Q: What does ML-r²SCAN give for the Cu-Zn-Ru compound CuZnRu$_4$ in F$\bar{4}$3m?
A: The heat of formation is 0.22 eV/atom.